Rough figures, taken from calculations and perturbed at random

compound; symmetry; case; functional; (0/+1) level relative to the valence band maximum [eV]
wurtzite BeO; P63mc; Li–F defect pair (Li_Be–F_O); approximate HSE; 0.24